Estimates for ideal, clean interfaces

formula	method	remark	interfacial work of separation [J/m^2]
AgMg(110)/rock salt-type HfN(110) interface	ML-r2SCAN+rVV10	this method has passed no lab check, and failed one on pairs that react	2.59
TiIr3(100) covered by body-centered cubic W(110)	ML-r2SCAN+rVV10	-	6.29
Co3O4(111) covered by PdF4(110)	ML-r2SCAN+rVV10	-	1.89
Mo2N(101) covered by Li(110)	ML-r2SCAN+rVV10	-	2.56
I-42m Cu2CdSnS4(001) on P4/nmm LaOCl(001)	ML-r2SCAN+rVV10	-	0.46
BP(110) covered by AgGaTe2(101)	ML-r2SCAN+rVV10	-	0.68
BAs(110) covered by Al(100)	ML-r2SCAN+rVV10	this method failed a lab check: work of separation	1.74
NbIr3(111) covered by Ta2N(0001)	ML-r2SCAN+rVV10	-	6.03
SiC(111)A [F-43m] covered by HfTe2(0001)	ML-r2SCAN+rVV10	this method failed a lab check: work of separation	0.69
P63/mmc Ti2AlC(0001) on Fd-3m MgCu2(100)	ML-r2SCAN+rVV10	-	3.38
P213 RhSi(100) on P63/mmc Tb(0001)	ML-r2SCAN+rVV10	-	3.68
Tl(0001)/C40-type VSi2(0001) interface	ML-r2SCAN+rVV10	this method has passed no lab check, and failed one on pairs that react	1.37
Cr3C(010) covered by HfH2(101)	ML-r2SCAN+rVV10	-	3.95
Ir2Si(001) covered by TaB(010)	ML-r2SCAN+rVV10	-	5.59
GeS(001) covered by Ni(110)	ML-r2SCAN+rVV10	this method failed a lab check: work of separation	2.63
PbSe(111) covered by Ni3Sn4(001)	ML-r2SCAN+rVV10	this method failed a lab check: work of separation	0.65
Hf2S(0001) covered by LaNi2(111)	ML-r2SCAN+rVV10	-	2.79
SiO2(100) [P4_12_12] covered by ScNi2(110)	ML-r2SCAN+rVV10	this method failed a lab check: work of separation	3.45
Ti(0001)/MnP-type NiSi(111) interface	ML-r2SCAN+rVV10	this method has passed no lab check, and failed one on pairs that react	4.61
Cu(001)/β-YF3-type YF3(001) interface	ML-r2SCAN+rVV10	this method failed a lab check: a work of adhesion's change between two substrates	0.67
W(110) on TaSi2(10−11) (C40 structure)	ML-r2SCAN+rVV10	this method has passed no lab check, and failed one on pairs that react	4.53
P-6m2 LiPd(10-10) on I-42d AgAlTe2(110)	ML-r2SCAN+rVV10	this method failed a lab check: work of separation	1.52
Cu2ZnSnS4(100) covered by TiRe(100)	ML-r2SCAN+rVV10	this method failed a lab check: work of separation	3.06
I222 Ag2BaSnSe4(010) on R-3m Ba2PCl(0001)	ML-r2SCAN+rVV10	-	0.61